A fitted model's guesses for possibly hypothetical materials

We ran ML-r²SCAN with HSE06's shift on glassy P24Mg3.7La3.4O68.8 (remark: a learned potential made the glass; this method failed a lab check) and found that its predicted optical band gap (Tauc) is 7.06 eV.

We ran ML-r²SCAN with HSE06's shift on glassy hafnium-germanium-antimony (19 at.% Hf, 34 at.% Ge and 47 at.% Sb) (remark: a learned potential made the glass; this method failed a lab check) and found that its predicted optical band gap (Tauc) is 0.82 eV.